Estimates from a network trained on simulations for real and hypothetical materials (not calculations)

- Sc4Ti5Si3S4 [Cmmm]: ML-r2SCAN modulus of elasticity in shear 77 GPa
- magnesium-arsenic-antimony-tellurium glass (60 at.% Mg, 7 at.% As, 18 at.% Sb and 15 at.% Te): ML-r2SCAN+rVV10 (remark: a learned potential made the glass) formation energy -0.4 eV atom⁻¹
- (0 0 1) Sr2HfRh4In surface [I4/mmm]: ML-RPBE nitrogen adsorption energy calculated with the RPBE functional 0.6 eV
- amorphous Al55Si29Y16 oxynitride with 37% N: ML-HSE06 (remark: a learned potential made the glass) predicted electronic band gap taking tail states into account 4.2 eV
- (1 0 0) Rh2NbGe surface [Fm-3m]: ML-r2SCAN work function φ 4.5 eV
- Ca3Mn–amorphous HfSiO4 interface, interfacial oxygen 2 nm⁻²: ML-r2SCAN (remark: a learned potential made the glass) work of separation with slabs frozen at the interface geometry 2.6 J/m2
- Mo(110)/1L WSe2 contact: ML-r2SCAN+rVV10 unrelaxed interfacial cleavage energy 1.3 J/m2
- amorphous Sn45Zn42La13 oxide: ML-r2SCAN+rVV10 (remark: a learned potential made the glass) Young's modulus 109 GPa
- Hf3Zr12AlN14 [P-3m1]: ML-PBEsol modulus of elasticity in shear 152 GPa
- Sr3CaMn8Co5Pd15 [Cmc21]: ML-r2SCAN, quasi-harmonic to first order r²SCAN orientation-averaged coefficient of linear thermal expansion at 300 K 14 ppm/K
- rutile-type ZnF2(110) with a Ni(111) overlayer: ML-r2SCAN+rVV10 with HSE06 band edges electron Schottky barrier 1.7 eV
- ordered Ca0.75Ba0.25Se [I4/mmm], carriers: both: ML-HSE06 with spin-orbit coupling where it matters, averaged at 300 K average hole effective mass (HSE06) 0.7 m0